Estimated by a model fitted to DFT

Calculations on cubic V(100)/cubic PaN(100) with ML-r²SCAN+rVV10 yield a W$_{sep}$ of 3.39 J m-2.
Calculations on AgMg(110) on PdSi(011) (MnP structure) with ML-r²SCAN+rVV10 (remark: this method has passed no lab check, and failed one on pairs that react) yield a W$_{sep}$ of 2.25 J m-2.
With ML-r²SCAN+rVV10, we obtain for Pm-3m LiTl(110) on I-42d CuGaSe2(101) (remark: this method failed a lab check: work of separation) a W$_{sep}$ of 0.95 J m-2.
Calculations on cubic TmAu(100)/cubic Ni$_3$Si(111) with ML-r²SCAN+rVV10 yield a W$_{sep}$ of 3.49 J m-2.
With ML-r²SCAN+rVV10, we obtain for monoclinic CoGe(100)/monoclinic TaTe$_2$(20$\bar{1}$) a W$_{sep}$ of 0.92 J m-2.
With ML-r²SCAN+rVV10, we obtain for hexagonal CaIn$_2$P$_2$(0001)/cubic Li$_2$Se(111) a W$_{sep}$ of 0.61 J m-2.
Calculations on cubic Co(100)/cubic LuPd(100) with ML-r²SCAN+rVV10 yield a W$_{sep}$ of 3.64 J m-2.
Calculations on Pm-3m TiRu(110) on I-42m Cu2ZnGeSe4(101) with ML-r²SCAN+rVV10 (remark: this method failed a lab check: work of separation) yield a W$_{sep}$ of 2.68 J m-2.